Machine-learning estimates, not calculations

Task: estimate the surrogate HSE06 result for a complex of a Sc atom occupying a Zr site and an extra, interstitial Cu atom in Hf0.5Zr0.5O2 in hafnia's polar orthorhombic form, with Hf and Zr in alternate (001) planes.
Answer: binding energy of the +1 complex 0.66 eV